CsTaWN4 (space group P31m, #157) was studied in ML-r2SCAN meta-GGA, where its integrated intensity of the strongest infrared absorption band equals 8195 km/mol.
Y3Al4Zn2 (space group Amm2, #38) was studied in ML-r2SCAN meta-GGA, where its Im ε_inter at ħω = 0.75 eV equals 35.
Within ML-r2SCAN+rVV10, a film of NbSb2 (10-1) on Cu (100), lattice match 2 is found to have a work function difference (NbSb2 minus Cu) of 0.3 eV.
Na7LiPt4Se8O24 (space group Cmc21, #36) was studied in ML-r2SCAN meta-GGA, where its r2SCAN-calculated gap in the absence of spin-orbit effects equals 2.2 eV.
Within ML-r2SCAN+U and HSE06, Zr9MoO20 (space group P1, #1) is found to have a highest electromechanical coupling constant K² (thickness mode) of 0.7 %.
NiCoFeF6 (space group P42nm, #102) (300 K) was studied in ML-r2SCAN+U, where its κL along c equals 10 W m⁻¹ K⁻¹.
Si11H15ClBr4O (space group P-1, #2) was studied in ML-r2SCAN+rVV10, where its CB1–CB2 separation equals 0.1 eV.
Within ML-r2SCAN+rVV10, a neutral vacancy on the phosphorus sublattice in Ba4GeP4 (space group P-43n, #218) (under phosphorus-rich conditions) is found to have a ΔM_net of 1.0 μ_B.
Ba2MnZrSe5 (space group Cmc21, #36) was studied in ML-r2SCAN meta-GGA, where its maximum longitudinal g coefficient equals 79 mV m/N.
ScPd5Au4 (space group P4/mmm, #123) was studied in ML-r2SCAN meta-GGA, where its ⟨ε2^inter⟩ (800–2500 nm) equals 37.
Within ML-r2SCAN shifted to the HSE06 gap, Hf2P2O7 (space group P21/c, #14) is found to have an absorption coefficient at 589 nm from direct transitions of 0 per μm.
LiTl3SiS4 (space group P-421m) was studied in ML-r2SCANh, of the electrons alone, at long wavelengths, where its refractive index n equals 2.5.